formula; space group; theory; remark; result
Ca6As3N; P21/c; ML-r2SCAN+rVV10; -; estimated band gap 1.42 eV
Y4Al2Ga2FeNi; P1; ML-DFT-PBEsol; -; phonon-limited resistivity at 300 K 133 μΩ cm
KIn₄Pt₈(112); C2/m; ML-r2SCAN+rVV10; -; work function 4.27 eV
amorphous SiO₂–HfO₂ dielectric stack incorporating a layer of Ba–Sc–O with cation fractions of 75% Ba and 25% Sc; -; ML-DFT-r2SCAN; "a learned potential made the glass; this method failed a lab check; the HfO2 is largely crystalline"; threshold shift -1.135 V